Neural-network predictions (not first-principles results):

1. Ca3CrO4 [Pmmm, no. 47], migration of the Cr vacancy, ion charge: 2, path: the easiest: ML-r2SCAN on a learned potential's paths barrier height for migration 2.2 eV
2. Ta3Si2B2 [Cm]: ML-r²SCAN average linear thermal expansion coefficient at 300 K 6 ×10⁻⁶ K⁻¹
3. HoFe2Si2 [I4/mmm, no. 139], (001) surface: ML-r²SCAN vacuum work function 2.7 eV
4. Ga3SbAs2O12 [Pbcn, no. 60]: ML-r2SCAN, quasi-harmonic to first order mean linear thermal expansion coefficient at 300 K from r2SCAN 5 ×10⁻⁶ K⁻¹
5. crystalline TiZrC2/a-HfO2 interface: ML-r²SCAN (remark: a learned potential made the glass; this method failed a lab check) Φm,eff 4.7 eV
6. GeSeS [P21/c, no. 14], C_S center, at the chemical potential limit most favorable to the defect: ML-r2SCAN+rVV10 with HSE06 band edges (remark: further charges may be stable) formation energy (EF = Eg/2) 3.4 eV
7. Sr3Si2As4 [C2/c, no. 15], Ge_As center, at the chemical potential limit most favorable to the defect: ML-r2SCAN+rVV10 with HSE06 band edges (remark: further charges may be stable) formation energy (EF = Eg/2) 1.1 eV
8. Mg0.25Cd0.75Se/In0.375Al0.625As0.4375Sb0.5625 heterojunction on a (001) GaSb substrate: ML-HSE06 with spin–orbit coupling (remark: this method failed a lab check) valence band offset (Cd0.75Mg0.25Se relative to In0.375Al0.625As0.4375Sb0.5625) -1.2 eV
9. Na3LuF6 [P1]: ML-r²SCAN clamped-ion permittivity ε∞ computed with the r2SCAN functional 1.9
10. Mg2MoO3(TeO3) [P21/c, no. 14], for T = 300 K: ML-r²SCAN isotope-pure lattice thermal conductivity (LTC) 4 W/(m·K)
11. amorphous Sb61Al39 oxide: ML-r²SCAN (remark: a learned potential made the glass) energy of formation (E_form) -2.2 eV atom⁻¹
12. amorphous Ge31Ga6Si5Te42Se16: an ML model of a learned potential mass per unit volume 4.9 g/cc
13. K7TaNb7F47 [R-3, no. 148]: ML-r²SCAN (remark: without LO-TO splitting) maximum zone-center phonon frequency (no LO-TO splitting) 713 cm^-1
14. TlSnF6 [R-3, no. 148], (0001) surface: an ML model of the study of adsorption in HSE06+D4 (starting from r2SCAN's structures) HSE06-D4 adsorption energy of CO -0.3 eV
15. amorphous TaScOxNy (Ta:Sc = 71:29, O:N = 50:50): ML-r2SCAN+rVV10 (remark: a learned potential made the glass) tensile modulus 142 GPa
16. Li9Ca3Ge7P21 [P212121, no. 19]: ML-LAK estimated bandgap 1.8 eV
17. KCaAlF6 [Pnma, no. 62]: ML-r²SCAN electron band mass 0.6 m0
18. Mn2NiSe4 (2L): ML-r2SCAN+rVV10 (remark: this method failed a lab check) work of adhesion 0.47 J/m^2
19. Al2SeO6 [P42/mnm, no. 136]: ML-r2SCAN+rVV10 estimated bandgap 2.1 eV
20. LiNiSn [F-43m, no. 216]: ML-r²SCAN G 29 GPa
21. K3Rb3Nb2Te2S6 [F-43m, no. 216]: ML-r2SCAN+rVV10 bulk modulus B 18 GPa
22. SmCuRh3 [I4mm, no. 107], (100) surface: ML-r²SCAN vacuum work function 4.1 eV
23. AgAlTeS [I212121, no. 24], Y_Ag center, at the chemical potential limit most favorable to the defect: ML-r2SCAN+rVV10 with HSE06 band edges (remark: further charges may be stable) formation energy (EF = Eg/2) 2.2 eV
24. LaBiW2O9 [P21/c]: ML-r²SCAN ΔHf -2.5 eV atom⁻¹